Properties predicted by machine learning for materials that may not exist (not simulated directly)

Pd6Te [Pnma, orthorhombic] by ML-r2SCAN+rVV10 -> net magnetic moment 0.000 μB/atom